Learned estimates of DFT results for materials that may not exist (not calculations)

ML-r²SCAN run on Ga4 In3 K2 Zn28 (space group Fm-3c) finished: enthalpy of formation = -0.04 eV per atom
ML-HSE06 on a learned potential's paths run on indium monoselenide (InSe) (space group Pnnm), Se vacancy (Va_Se) diffusion, ion charge: -2, path: the easiest finished: migration barrier = 0.71 eV
ML-r²SCAN run on H-terminated diamond(111)–NbB2 interface finished: γ_int = 1.29 J m-2
ML-r²SCAN run on Ge4 Nd2 Zn5 (100) (space group Amm2) finished: electron work function = 4.00 eV
ML-r²SCAN run on Ba2 Ge3 Hf2 O12 (space group P2_12_12_1) finished: shear modulus G = 43.8 GPa
ML-HSE06 with spin–orbit coupling run on Si1−xGex (x = 0.3125)/Al0.25Ga0.75As0.25P0.75 heterojunction, strained to GaAs (001) (remark: this method failed a lab check) finished: ΔE_v (first layer relative to the second layer) = 0.42 eV
ML-r2SCAN+rVV10 run on Be2Zn3HgTe6 (space group Cmmm) finished: average electron effective mass = 0.34 m_e
ML-r2SCAN+rVV10 with HSE06 band edges run on Pd(001) on a CaWO4(112) (scheelite type) substrate finished: n-type Schottky barrier = 1.91 eV
ML-r2SCAN with HSE06 band edges run on Si(111)–RhPb2 interface (remark: this method failed a lab check) finished: n-type Schottky barrier = 0.63 eV
ML-HSE06 run on YVO4 (space group I41/amd), (101) surface, from the bulk band edges finished: VBM depth below vacuum = 6.75 eV
ML-r²SCAN run on YZn2CdGe (space group Amm2) finished: B_0 = 81 GPa
ML-r2SCAN+rVV10 with HSE06 band edges run on monolayer WSe2 on Ag(100) (remark: this method failed a lab check) finished: n-type Schottky barrier = 0.59 eV
an ML model of a dielectric-dependent hybrid with spin–orbit coupling run on KTa0.75Sb0.25O3/Ba0.5Ca0.5HfO3 on NaNbO3(001) (remark: this method failed a lab check) finished: ΔE_c (second layer relative to the first layer) = 1.90 eV
ML-r²SCAN run on a-Sn0.68Te0.24Si0.08 (remark: a learned potential made the glass) finished: static relative permittivity = 31.1
ML-r²SCAN run on Ni5 Rh2 (010) (space group C2/c) finished: electron work function = 4.71 eV
ML-r2SCAN+rVV10 with HSE06 band edges run on Au1 Ba1 La1 S2 Se1 (space group Cmcm), N incorporated on the S sublattice (N_S), in the growth that favours it most (remark: further charges may be stable) finished: E_form (E_F at midgap) = 3.62 eV
ML-r2SCAN+rVV10 with HSE06 band edges run on HfO2(010) [Pbca] covered by NaTl-type LiGa(110) (remark: this method failed a lab check) finished: n-type Schottky barrier = 1.38 eV
ML-r²SCAN run on EuSF (space group R-3m) (remark: without LO-TO splitting) finished: maximum zone-center phonon frequency (no LO-TO splitting) = 332 cm-1
ML-r2SCAN+rVV10 run on bismuth (Bi) (space group R-3m), Zn at infinite dilution finished: solution enthalpy referenced to the pure solute element = 0.89 eV
ML-r2SCAN+rVV10 run on a-Te0.57As0.32Sn0.11 (remark: a learned potential made the glass) finished: Young's modulus = 21.3 GPa
ML-r²SCAN run on ordered In0.5Al0.5Pd (space group Fm-3m) finished: B_0 = 150 GPa
ML-r²SCAN run on La2Cu2GaSi (space group P-6m2) finished: enthalpy of formation = -0.58 eV per atom
ML-r²SCAN run on Co1 Nb1 Ti1 (space group P4/nmm) finished: shear modulus G = 60 GPa
ML-r2SCAN with HSE06 band edges run on Mg2Cu on BeTe(001) (remark: this method failed a lab check) finished: n-type Schottky barrier = 1.39 eV
ML-r²SCAN run on Ag1 Au4 Ni2 Rh3 Sc5 (space group P4/mmm) finished: intraband plasma frequency = 3.70 eV
ML-HSE06 with spin–orbit coupling run on MgS1−xSex (x = 0.6875)/InxAl1−xAs (x = 0.5) heterojunction, strained to GaSb (001) (remark: this method failed a lab check) finished: ΔE_c (second layer relative to the first layer) = -0.63 eV
ML-r2SCAN with HSE06 band edges run on Ga1 O5 Sr1 Ta1 (space group C2/c), W incorporated on the Ta sublattice (W_Ta) (remark: further charges may be stable) finished: trap level E_t − E_v (+/0) = 3.85 eV
ML-HSE06 run on silver aluminum telluride (AgAlTe2) (space group Pna2_1), Te interstitial (Te_i) (remark: further charges may be stable) finished: trap level E_t − E_v (+/0) = 0.32 eV
ML-r²SCAN run on LuNbO4 (space group P2/c), Lu and Nb on each other's sites, charge: 0 finished: formation energy of a pair of neighbouring anti-site defects = 2.07 eV
ML-r2SCAN and r2SCAN+rVV10 run on Ca1 In2 Se4 (space group Cccm) finished: static k value = 14.2
ML-HSE06 with spin–orbit coupling run on InxAl1−xAs (x = 0.625)/AlAs1−xSbx (x = 0.5625) heterojunction, strained to AlP (110) (remark: this method failed a lab check) finished: ΔE_c (second layer relative to the first layer) = -0.04 eV
ML-r²SCAN run on Cu2GeSe3 (space group Cc), (22-1) surface finished: surface energy per unit area = 0.40 J m-2